Machine-learning estimates, not calculations

Calculations on the magnesium-hafnium pair (Mg_La–Hf_La) in A-La2O3 with ML-HSE06 (remark: shallow levels aren't counted) yield a transition level above valence band (0/-2) of 4.96 eV.

Calculations on Mo on Ga's site next to interstitial Li in beta-Ga2O3 in C2/m with estimated HSE06 (remark: shallow levels aren't counted) yield a transition level below conduction band (+4/+3) of 3.13 eV.

With ML-predicted r2SCAN, we obtain for diffusion of the F_Mo-Vac_Mo complex in bcc Mo in Im-3m, #229 a migration barrier of 1.15 eV.

Calculations on the vacancy-nitrogen pair (Vac_Sr–N_O) in antiferrodistortive SrTiO3 with ML-HSE06 yield a binding energy (positive if they attract) (N_O(+5) + v_Sr(-2) → N_O–v_Sr(+3)) of 1.6 eV.